Calculated results with some random noise added

Within approximate HSE06, a C_Al substitution paired with Zn in place of one Al atom in α-Al2O3 (R-3c) is found to have a complex binding energy, C_Al(0) + Zn_Al(-1) → C_Al–Zn_Al(-1) of 0.76 eV.
Substitutional Ta on the Hf sublattice beside N replacing an O atom in HfO2 (Pca21) was studied in approximate HSE06 (remark: some electrons of N_O–Ta_Hf(-4) may be the host's own; some electrons of Ta_Hf(-3) may be the host's own), where its binding energy (positive if they attract) (N_O(-1) + Ta_Hf(-3) → N_O–Ta_Hf(-4)) equals -0.69 eV.